A fitted model's guesses for materials that may not exist:

When the Mo/CdS(101̄0) interface is calculated with ML-r2SCAN, the interfacial energy σ is 1.03 J/m2. When the YCo₂/AlGaN₂(0001) interface is calculated with ML-r2SCAN, the interfacial energy σ is 0.14 J/m2. When the TaGe₂/BAs(001) interface is calculated with ML-r2SCAN, the interfacial energy σ is 1.32 J/m2. We ran ML-r2SCAN on the Bi/CdSe(101̄0) interface and found that its interfacial energy σ is 0.47 J/m2. We ran ML-r2SCAN on the LaIr₂/CdS(0001) interface and found that its interfacial energy σ is -0.74 J/m2. We ran ML-r2SCAN on the CoSi₂/ZnO(0001̄) interface and found that its interfacial energy σ is -1.30 J/m2. When PtGe on CdS(10-10) is calculated with ML-r2SCAN, the interfacial energy σ is 0.94 J/m2. We ran ML-r2SCAN on the MgAg/Ga₂AsP(110) interface and found that its interfacial energy σ is 0.53 J/m2. When the YTe/H-terminated diamond(001) interface is calculated with ML-r2SCAN, the interfacial energy σ is 0.49 J/m2. When Y3Au2 on AlGaN2(10-10) is calculated with ML-r2SCAN, the interfacial energy σ is -0.68 J/m2. We ran ML-r2SCAN on the ErH₂/Ge(111) interface and found that its interfacial energy σ is 0.36 J/m2. We ran ML-r2SCAN on the Er/AlN(0001̄) interface and found that its interfacial energy σ is 0.20 J/m2. We ran ML-r2SCAN on the VSn₂/CdTe(001) interface and found that its interfacial energy σ is 0.61 J/m2. When the LuSi/Ge(111) interface is calculated with ML-r2SCAN, the interfacial energy σ is 0.27 J/m2. When the ScCu/InAlAs₂(001) interface is calculated with ML-r2SCAN, the interfacial energy σ is -0.79 J/m2. We ran ML-r2SCAN on the Ni₂Si/6H-SiC(0001) interface and found that its interfacial energy σ is 1.93 J/m2.